Task: estimate the ML-r²SCAN result for Sc and Ni on each other's sites in Sc2NiS4 in C2/m (charge: 0).
Answer: energy to exchange two nearby atoms 0.59 eV

Task: estimate the ML-r²SCAN result for Sn and Na on each other's sites in Na4SnO4 in P-421c (charge: 0).
Answer: energy to exchange two nearby atoms 2.44 eV